| crystal | symmetry | case | theory | remark | result |
|---|---|---|---|---|---|
| YCu2 contact on BAs (001) | - | - | ML-DFT-r2SCAN | - | energy per unit interface area -0.47 J m⁻² |
| single-layer GaS/Pb (110) interface | - | - | ML-r2SCAN+rVV10 with HSE06 band edges | this method failed a lab check | Schottky barrier height for electrons 0.42 eV |
| (010)-oriented monoclinic Hg2 S3 Zn1 surface | Cc | - | ML-DFT-r2SCAN | - | surface energy γ 0.31 J m⁻² |
| Nb4AlC3 (0001)/InS (010) | - | - | ML-r2SCAN+rVV10 | this method failed a lab check | work per unit area to separate the interface into two free surfaces 3.14 J m⁻² |
| crystalline MoTi/amorphous ZrO2 stack, with 2 interfacial O atoms per nm² | - | - | ML-DFT-r2SCAN | a learned potential made the glass | unrelaxed Wad 3.95 J m⁻² |
| triclinic Cl1 Nb1 O5 Sb2 | P-1 | - | ML-DFT-HSE06 | - | electronic dielectric constant 5.07 |
| junction between Ge and MgS1−xSex (x = 0.5625), (110) orientation, at the in-plane lattice constant of Ge | - | - | ML-HSE06+SOC | this method failed a lab check | CBM of MgS0.4375Se0.5625 relative to Ge 0.42 eV |
| BaWO4 | P21/c | interstitial Ag | ML-DFT-HSE06 | further charges may be stable | E(−/0) - E_VBM 4.43 eV |
| rhombohedral Ge1 Sb1 Te3 | R3m | - | ML-r2SCAN+rVV10 | - | modulus of elasticity in shear 12.9 GPa |
| orthorhombic Ba1 S5 Si2 | Pccn | neutral Si vacancy defect, at the Si-rich extreme | ML-r2SCAN+rVV10 | - | E_f 3.78 eV |
| monoclinic Ca3 Nb2 O8 | C2/m | interstitial O, in the growth limit that most favours this defect | ML-r2SCAN with HSE06 band edges | further charges may be stable | energy of defect formation with the Fermi level at the gap centre 1.65 eV |
| In (110) contact to Bi2S3 (100) | - | - | ML-r2SCAN+rVV10 with HSE06 band edges | this method failed a lab check | Schottky barrier height for electrons -0.24 eV |
| tetragonal Al1 Mg10 Ni5 Ti4 | I4/mmm | - | ML-DFT-r2SCAN | - | formation energy per atom -0.15 eV per atom |
| HoZn2NiPd2Pt2 | C2 | - | ML-DFT-r2SCAN | - | Drude plasma frequency 3.50 eV |
| Hf25.67Ge7Zr0.67O66.67 glass | - | - | ML-r2SCAN with HSE06's shift | a learned potential made the glass; this method failed a lab check | predicted E_Tauc 5.31 eV |
| trigonal Li3 Mg1 Ni18 Sr2 | P-3m1 | - | ML-DFT-r2SCAN | - | formation energy per atom 0.00 eV per atom |
| rhombohedral indium gallium zinc oxide | R3m | interchange of one Ga atom and one Zn atom, charge: 0 | ML-DFT-r2SCAN | - | site-exchange energy for two neighboring atoms -0.11 eV |
| monoclinic Cs2 Na6 Sb2 Se1 | C2 | - | ML-DFT-r2SCAN | - | formation energy per atom -0.75 eV per atom |
| monoclinic F6 O1 V1 Zn2 | Cc | - | ML-r2SCAN+U | - | effective mass of electrons 13.7 m₀ |
| AgGeTeSe glass (atomic ratio Ag:Ge:Te:Se = 8:15:53:24) | - | - | ML-r2SCAN+rVV10 | a learned potential made the glass | dens. 5.56 g/cm3 |
| triclinic Ba1 P10 Si7 | P1 | O incorporated on the P sublattice | ML-DFT-HSE06 | further charges may be stable | E(0/+) - E_VBM 1.33 eV |
| Ag2CaSiTeSe3 | Cm | Ag vacancy | ML-r2SCAN+rVV10 with HSE06 band edges | further charges may be stable | E(−/0) - E_VBM 0.07 eV |
| junction between β-AlGaO3 and β-Al1.5In0.25Ga0.25O3, (010) orientation, at the in-plane lattice constant of β-Al0.25Ga1.75O3 | - | - | an ML model of a dielectric-dependent hybrid+SOC | this method failed a lab check | CBM of β-Al1.5In0.25Ga0.25O3 relative to β-AlGaO3 -0.15 eV |
| Ti20.2Sn8.9In5.1O65.8 glass | - | - | ML-r2SCAN+rVV10 | a learned potential made the glass | Young's modulus (Y) 122 GPa |
| tetragonal Mg1 Nb2 O9 Ra3 | I-42m | - | ML-DFT-r2SCAN | - | predicted band gap Eg 3.18 eV |
| trigonal Ag1 P2 Sc1 Se6 | P-31c | - | ML-DFT-r2SCAN | - | r2SCAN-BTE orientationally averaged lattice thermal conductivity at 300 K in the isotopically pure limit 0.79 W/m·K |
| monoclinic Cu1 La2 N1 Si1 | P2_1/m | - | ML-DFT-r2SCAN | - | predicted band gap Eg 0.00 eV |
| hexagonal F2 Pb1 Se1 | P6_3/m | - | ML-r2SCAN+rVV10 | - | predicted band gap Eg 2.35 eV |
| (001)-oriented orthorhombic copper(II) chromate surface | Imma | from the bulk band edges | ML-r2SCAN+rVV10 | - | IP 8.10 eV |
| tetragonal Ir5 Mn1 Nb4 | P4/mmm | - | ML-DFT-r2SCAN | - | Drude plasma frequency 5.79 eV |
| SiSe2 (010) on BaTiF6 (10-10) | - | - | ML-r2SCAN+rVV10 with HSE06 band edges | - | VBM of SiSe2 relative to BaTiF6 4.31 eV |
| Ni4Pt2O9 | P-3c1 | - | ML-r2SCAN+U | - | predicted band gap Eg 0.00 eV |